Please note that all values here are machine-learned estimates of the indicated method's results, not actual calculations or measurements. Some random noise has been added.

We consider bismuth on the Ge sublattice at the interface between FeGe and Ge(110) (remark: an idealized interface), for which the surrogate DFT-r2SCAN segregation energy per atom (most stable interface position minus a position inside the semiconductor) is -1.6 eV.
The surrogate DFT-HSE06 data give the binding energy Eb (neutral defects, energy cost of separating the pair) for the Zn_La–Nb_i complex in hexagonal La2O3 (P-3m1, No. 164) as 5.8 eV.
Density functional theory with surrogate DFT-r2SCAN puts the energy of segregation (dopant at the optimal interface site minus dopant in the semiconductor) for the W_i defect at the buried interface of NbGe2-covered Si(110) (remark: an idealized interface) at about -2.8 eV.
If surrogate DFT-r2SCAN is used for the Rh(111)/SrHfO3(001) interface after the addition of aluminum at 9.6 atoms per nm² (remark: not checked against measurements), the resulting relaxed work of adhesion is about 1.8 J/m^2.
With exchange and correlation described by surrogate DFT-HSE06, the pairing energy (positive means attraction) for neutral defects for Be on W's site next to interstitial Cr in 2H-WSe2 (P63/mmc) is 3.30 eV.
We consider Pb(001) in contact with Pd2Si(10-11) across an interface containing 11.7 atoms/nm² of oxygen (remark: this method has passed no lab check, and failed one on pairs that react), for which the surrogate r2SCAN+rVV10 relaxed work of separation (impurity left on the energetically preferred surface) is about 2.2 J/m^2.
The surrogate DFT-HSE06 number for the pair binding energy (> 0 is attractive) for neutral defects of the F–Nb complex (F_Si–Nb_Si) in zinc blende Si₀.₅Ge₀.₅ (ordered alloy phase) is about 2.14 eV.
Note on La_{Zn}-Si_{Se} in zinc-blende ZnSe (F4̄3m, No. 216): binding energy (positive means attraction) for neutral pair from neutral constituents with surrogate DFT-HSE06 is 2.29 eV.
The surrogate DFT-HSE06 data give the pair binding energy (neutral defects, positive = bound) for interstitial Ag next to interstitial Hf in alpha-SnO (P4/nmm) as about 0.4 eV.
